Output of a DFT surrogate (not first-principles results).

When Sr2Au2O5 [Pbam, orthorhombic] is calculated with ML-r2SCAN+U, the ΔH_f is -1.64 eV atom⁻¹.
When dilute-limit Rh incorporation in bcc Ca is calculated with ML-r²SCAN, the solution energy E_sol (elemental solute reference) is -0.28 eV.
When Ra10Ta6Nb4SO35 [C2/m, monoclinic] is calculated with ML-HSE, the electronic contribution to the dielectric constant is 4.59.
We ran ML-r2SCAN with HSE06's shift on a-Te63Ge31Sb6 (remark: a learned potential made the glass; this method failed a lab check) and found that its predicted optical band gap E_g from the Tauc plot is 0.46 eV.
We ran an ML model of a learned potential on a-As30Te70 and found that its density is 5.57 g cm⁻³.
We ran ML-r2SCAN with HSE06's shift on amorphous PbO-doped ZnO (17 mol% PbO) (remark: a learned potential made the glass; this method failed a lab check) and found that its predicted optical band gap E_g from the Tauc plot is 2.35 eV.
When an YB12/ZnO(0001) Schottky junction is calculated with ML-r²SCAN, the interface energy is -2.03 J/m2.
We ran ML-r2SCAN on a learned potential's paths on diffusion of interstitial scandium in Sc3MnIn4Ru2 [Cmmm, orthorhombic] (path: the easiest) and found that its diffusion barrier is 0.73 eV.
When PaRe2Ga [Fm-3m, cubic] is calculated with ML-r2SCAN+rVV10, the predicted band gap is 0.00 eV.
We ran ML-r²SCAN on Ba6Ga3TeSe2 [Cm, monoclinic] and found that its ΔH_f is -1.36 eV atom⁻¹.
We ran ML-r²SCAN on W4B4Se11S [P-3m1] (at 300 K) and found that its isotopically pure lattice thermal conductivity is 46 W/(m K).
When an yttrium substitutional on strontium (YSr) in Sr2GaAlSe5 [Cmc21, orthorhombic] is calculated with ML-r2SCAN+rVV10 with HSE06 band edges (remark: further charges may be stable), the trap level E_t − E_v (0/-1) is 2.33 eV.
When the (20-21) facet of Ti6Si2P [P-62m, hexagonal] is calculated with an ML model of the study of adsorption in HSE06+D4 (starting from r2SCAN+rVV10's structures), the E_ads of CO (HSE06+D4) is -3.42 eV.
When amorphous Mo82Sr18 oxynitride with 20% N is calculated with ML-r2SCAN+rVV10 (remark: a learned potential made the glass), the formation energy relative to the pure elements is -2.22 eV atom⁻¹.
We ran ML-r2SCAN+rVV10 with HSE06 band edges on ML InSe supported on RuAl(110) (remark: this method failed a lab check) and found that its φ_Bn is 0.84 eV.
When the (001) facet of NpAsTe [Pnma, orthorhombic] (from the bulk band edges) is calculated with ML-r2SCAN+rVV10, the IP is 4.85 eV.
When AsSeO4I [Pmn21, orthorhombic] is calculated with ML-r2SCAN+rVV10, the predicted band gap is 2.29 eV.
We ran ML-r2SCAN+rVV10 on C10H12Br4O [P21, monoclinic] (remark: without LO-TO splitting) and found that its maximum zone-center phonon frequency (no LO-TO splitting) is 3218 cm-1.
When Th3SbAs3 [P213, cubic] is calculated with ML-r2SCAN+rVV10, quasi-harmonic to first order, the α_V/3 at 300 K (r2SCAN) is 8.9 ×10⁻⁶ K⁻¹.
When a LaTe/ZnO(0001) Schottky junction is calculated with ML-r2SCAN with HSE06 band edges (remark: this method failed a lab check), the φ_Bn is -0.61 eV.
We ran ML-r²SCAN on a WTi gate electrode on Al2O3 (remark: a learned potential made the glass; this method failed a lab check) and found that its metal gate effective work function is 3.75 eV.
We ran ML-r²SCAN on PtAg2Rh9 [P4/mmm] and found that its ΔH_f is 0.10 eV atom⁻¹.
When a stack of two GeAsSe monolayers is calculated with ML-r2SCAN+rVV10 (remark: this method failed a lab check), the reversible work of separation per unit interface area is 0.272 J/m2.
We ran an ML model of a dielectric-dependent hybrid + spin-orbit coupling on La0.5Bi0.5Al0.25Sc0.75O3/PbSnO3 on Sr0.5Ca0.5HfO3(001) (remark: this method failed a lab check) and found that its CBM of PbSnO3 relative to La0.5Bi0.5Al0.25Sc0.75O3 is -0.77 eV.
When ML SnS supported on HfTe2 is calculated with ML-r2SCAN+rVV10, the unrelaxed interfacial cleavage energy is 0.30 J/m2.
We ran ML-r²SCAN on Sc3Re8Ir21Os21Ru3 [P4/mmm, tetragonal] and found that its shear modulus G is 231 GPa.
When AsSbSe2S [R3m, rhombohedral] is calculated with ML-r2SCAN and r2SCAN+rVV10, the ε(0) is 161.
When Sr2Sn2BPd11 [Pm, monoclinic] is calculated with ML-r²SCAN, the shear modulus G is 36.4 GPa.
When Mg4AlCu2Pt2 [Immm, orthorhombic] is calculated with ML-r²SCAN, the intraband plasma frequency is 6.09 eV.
When the (010) facet of ordered AlGe0.5Si0.5S3 [Cc, monoclinic] is calculated with ML-r2SCAN+rVV10, the IP is 6.13 eV.
When a-Al2O3-B2O3-ZrO2 (molar ratio 68.6:21.9:9.5) is calculated with ML-r2SCAN+rVV10 (remark: a learned potential made the glass), the formation energy relative to the pure elements is -3.09 eV atom⁻¹.
When the (111) surface of MgS [Pm-3m] (from the bulk band edges) is calculated with ML-r²SCAN, the IP is 5.45 eV.